Estimated by a model fitted to DFT

P4/nmm LaCuOS(001) on Ibam SiS2(010)
functional: estimated r²SCAN+rVV10
work of separation: 0.62 J/m²

TaN(10-11) [P-6m2] with a MoP(10-10) [P-6m2] overlayer
functional: estimated r²SCAN+rVV10
work of separation: 3.78 J/m²

MgH2(100) [P42/mnm] with a SrO(100) [Fm-3m] overlayer
functional: estimated r²SCAN+rVV10
work of separation: 0.58 J/m²

RbH(110) [Fm-3m] with a GeS(100) [Pnma] overlayer
functional: estimated r²SCAN+rVV10
work of separation: 0.52 J/m²

ZnSnP2(100) [I-42d] with a TiAl3(001) [I4/mmm] overlayer
functional: estimated r²SCAN+rVV10
remark: this method failed a lab check: work of separation
work of separation: 2.14 J/m²

C2/c LaNbO4(110) on P-3m1 SnSe2(0001)
functional: estimated r²SCAN+rVV10
work of separation: 0.41 J/m²

La3TaO7(001) [Cmcm] with a RhTe(10-11) [P63/mmc] overlayer
functional: estimated r²SCAN+rVV10
remark: this method failed a lab check: work of separation
work of separation: 1.2 J/m²

Pnma Sb2Se3(101) on Amm2 BaTiO3(010)
functional: estimated r²SCAN+rVV10
work of separation: 0.52 J/m²